To the reader: each result here is what a machine-learned model estimates the named functional would give, not a calculation or measurement. Some random noise has been added.

We report the surrogate HSE06 binding energy (positive if they attract) (between neutral defects) for the Hf$_\text{i}$–Ni$_\text{i}$ complex in tetragonal hafnium silicate (I4$_1$/amd, No. 141) as 0.48 eV.
Surrogate HSE06 | Cd incorporated on the In sublattice next to Co incorporated on the In sublattice in bixbyite In2O3 (Ia-3, cubic) | E_bind (neutral defects, positive = bound) | 0.73 eV
Applied to O on the Mo sublattice and substitutional Sn on the Te site side by side in MoTe2 monolayer, surrogate HSE06 gives the neutral complex binding energy as about 0.9 eV.
Applied to one C atom in an interstitial position at the buried interface of amorphous Ta0.8Zr0.2O2.4-covered SiGe3(001) (remark: an idealized interface; a learned potential made the glass), surrogate r²SCAN gives the interface segregation energy (referenced to the dopant inside the semiconductor, negative if the best interface site attracts it) as -3.0 eV.
Checked the surrogate HSE06 binding energy (positive if they attract) (between neutral defects) for the P-Hf pair (P_{Si}–Hf_{i}) in zincblende Si0.5Ge0.5 (F-43m, ordered mixed crystal) and got 0.8 eV.
For the neutral binding energy (referenced to the two isolated neutral defects, positive if pairing is favoured) of La occupying one Mo site and a single As atom replacing Se side by side in MoSe2 monolayer, surrogate HSE06 yields 0.6 eV.
The short answer is that the surrogate r2SCAN+rVV10 work of separation after relaxation for a film of Nb(110) on Ti-ended Ti5Si3(0001) with 13.9 atoms of S per square nanometre at the interface (remark: this method has passed no lab check, and failed one on pairs that react) is 3.4 J/m².
The surrogate HSE06 value of the binding energy Eb (positive if bound) for neutral defects for the C_Ti-Nbᵢ complex in anatase TiO₂ is 1.7 eV.
If you need the Eb (> 0 is attractive) for neutral defects for a pair made of a Ge-site vacancy and a Mn dopant on a Ge site in zinc-blende SiGe (#216, alloy in an ordered configuration), surrogate HSE06 gives 0.36 eV.
The segregation energy per dopant atom obtained with surrogate r²SCAN for the N_i defect at the boundary between Si(100) and a film of amorphous Al2Mg2O5 (remark: an idealized interface; a learned potential made the glass) is about -0.6 eV.
The work of separation after relaxation obtained with surrogate r2SCAN+rVV10 for the Sn(100)/4H-structured SiC(11-20) interface with S at an areal density of 11.2 nm^-2 (remark: this method failed its lab check) is 1.0 J/m².
Within surrogate r²SCAN, the relaxed separation work for the W(110)/Ta2C(01-11) boundary decorated with 5.7 N atoms per square nanometre (remark: not checked against measurements) comes to 3.6 J/m².
Entry for S occupying one Si site at the interface that Si(110) forms with Sb (arsenic type) (remark: an idealized interface): surrogate r²SCAN interfacial segregation energy = -1.33 eV.
Applied to Te occupying one Si site at the boundary between Si(111) and a film of Zr5Si3 (remark: an idealized interface), surrogate r²SCAN gives the bulk-to-interface transfer energy (dopant energy at the best interface site minus that in the semiconductor) as -1.93 eV.
We report the surrogate HSE06 binding energy (positive if they attract) (between neutral defects) for a complex of substitutional C on the O site and a Cl interstitial (C_O–Cl_i) in quartz-type GeO2 as 3.7 eV.
In this work, the interfacial dopant segregation energy for an interstitial Co atom at the plane of contact between MoSi2 and Ge(110) (remark: an idealized interface) at the surrogate r²SCAN level is -2.35 eV.
The surrogate HSE06 functional places the capture energy (drop in energy on adding one neutral interstitial to the neutral cluster) for a single H interstitial held at a complex of one vacancy and four In on adjoining lattice sites in α-Ge at 1.2 eV.
